Output of a DFT surrogate for real and hypothetical materials (not calculations).

TiCe3O8(221) in No. 221
functional: ML-r²SCAN
surface formation energy: 0.90 J/m²